Machine-learning estimates, not calculations

According to ML-HSE06, a complex of a single In atom replacing Mg and one Ti atom in place of a host Mg atom at nearest-neighbour separation in rock-salt MgO has a binding energy associated with In_Mg(0) + Ti_Mg(0) → In_Mg–Ti_Mg(0) of 0.24 eV. According to ML-predicted HSE06, a complex of Mo substituting for In and a K atom at an interstitial site in bixbyite In2O3 [Ia-3] (remark: shallow levels aren't counted) has a +4/+3 charge-state transition energy above the VBM of 1.27 eV. At the ML-HSE06 level, an extra, interstitial Cu atom beside Se on the N site in orthorhombic Si2N2O shows an association energy for Se_N(+1) + Cu_i(+1) → Se_N–Cu_i(+2) of -0.59 eV. At the ML-HSE06 level, silver substituting for zirconium paired with a nitrogen atom occupying an oxygen site in monoclinic ZrO2 shows a neutral binding energy of 3.96 eV. According to ML-estimated HSE06, a complex of zirconium substituting for molybdenum and a sodium interstitial in bulk 2H-MoS2 has a binding energy at E_F = the conduction band's bottom of 0.8 eV. According to ML-estimated HSE06, the nearest-neighbour pair of one Fe atom in place of a host Ge atom and P on the Ge sublattice in argutite (GeO2) (remark: shallow levels aren't counted) has a +2/+1 ionization level above the VBM of 0.37 eV. According to estimated HSE06, Ba on Ga's site next to interstitial O in monoclinic Ga2O3 has a binding energy (attraction positive) for Ba_Ga(-1) + O_i(0) → Ba_Ga–O_i(-1) of 0.6 eV. At the ML-HSE06 level, the F_i defect paired with interstitial Cr at nearest-neighbour distance in bulk 2H-WSe2 shows a pair binding energy at total charge 0 of 0.52 eV. According to estimated HSE06, C on O's site next to C on O's site in bixbyite Y2O3 (remark: shallow levels aren't counted) has a transition level above valence band (+6/+4) of 1.76 eV. According to ML-predicted HSE06, the 1NN complex of In on the Zr sublattice with the N_O substitutional defect in ZrSiO4 [I41/amd] has a reaction energy gain for In_Zr(-1) + N_O(0) → In_Zr–N_O(-1) of 0.14 eV. According to ML-estimated HSE06, a tin atom occupying an aluminum site next to a vacant aluminum site in wurtzite AlN (remark: shallow levels aren't counted) has a -1/-2 level relative to the VBM of 2.4 eV. According to ML-estimated r2SCAN, interstitially diffusing Lu [+3] in monoclinic HfO2 has a long-range migration barrier of 2.25 eV.